orthorhombic Zn2Yb [Imma], neutral missing Yb atom, Yb-rich
functional: ML-r2SCAN
formation energy: 2.53 eV

monoclinic Cu4Gd4Cs2S9 [C2/m], neutral missing Cu atom, Cu-rich
functional: ML-r2SCAN
formation energy: 0.53 eV

Mn3FeGe2 [Cm], neutral Mn vacancy, Mn-rich
functional: ML-r2SCAN
formation energy: 0.54 eV

orthorhombic VSrO3Cl [Pnma], neutral missing O atom, O-rich
functional: ML-PBEsol
formation energy: 3.41 eV

hexagonal Ru3As2 [P63/mmc], neutral missing Ru atom, Ru-rich
functional: ML-r2SCAN
formation energy: -0.02 eV

monoclinic Sn2Au3Pd2 [C2/m], neutral missing Sn atom, Sn-rich
functional: ML-r2SCAN
formation energy: 0.85 eV

hexagonal CoAgS2 [P63/mmc], neutral missing S atom, S-rich
functional: ML-r2SCANh
formation energy: 2.62 eV

tetragonal Sn2Al2Zr [I4/mmm], neutral missing Al atom, Al-rich
functional: ML-r2SCAN
formation energy: 0.01 eV

Y11Cu4Cd9 [Cmmm], neutral Cd vacancy, Cd-rich
functional: ML-r2SCAN
formation energy: 1.65 eV

SrHfSn2O7 [Cmcm], neutral Sr vacancy, Sr-rich
functional: ML-r2SCAN
formation energy: 10.46 eV

orthorhombic Bi2GaIn4 [Cmmm], neutral missing Bi atom, Bi-rich
functional: ML-r2SCAN+rVV10
formation energy: 0.55 eV

tetragonal Cs4Sn3Te4P12Pb11 [P-4], neutral missing Pb atom, Pb-rich
functional: ML-r2SCAN+rVV10
formation energy: 1.35 eV

tetragonal Y2CaAs2 [P4/mbm], neutral missing Ca atom, Ca-rich
functional: ML-r2SCAN
formation energy: 1.41 eV

hexagonal Sn2Zr [P6/mmm], neutral missing Sn atom, Sn-rich
functional: ML-r2SCAN
formation energy: 0.50 eV

monoclinic Mn2Na2S3 [C2/c], neutral missing S atom, S-rich
functional: ML-HSE06
formation energy: 3.98 eV

monoclinic MoTi4Ta [C2/c], neutral missing Mo atom, Mo-rich
functional: ML-r2SCAN
formation energy: 2.79 eV

triclinic BeSc2GeB5N9 [P1], neutral missing Ge atom, Ge-rich
functional: ML-r2SCAN
formation energy: 5.73 eV

FeGa [P-6m2], neutral Fe vacancy, Fe-rich
functional: ML-r2SCAN
formation energy: 0.43 eV

rhombohedral W6ThSe8 [R-3], neutral missing Se atom, Se-rich
functional: ML-r2SCAN
formation energy: 3.29 eV

orthorhombic AlYBeO4 [Pnma], neutral missing O atom, O-rich
functional: ML-r2SCAN
formation energy: 7.07 eV

hexagonal barium monoxide (BaO) [P63/mmc], neutral missing Ba atom, Ba-rich
functional: ML-r2SCAN
formation energy: 6.67 eV

orthorhombic NbMg2N3 [Cmcm], neutral missing N atom, N-rich
functional: ML-r2SCAN
formation energy: 3.05 eV

tetragonal Zn2PtFe5 [I4/mmm], neutral missing Fe atom, Fe-rich
functional: ML-r2SCAN
formation energy: 1.12 eV

rhombohedral WAlLiSiN4 [R3m], neutral missing N atom, N-rich
functional: ML-r2SCAN
formation energy: 4.19 eV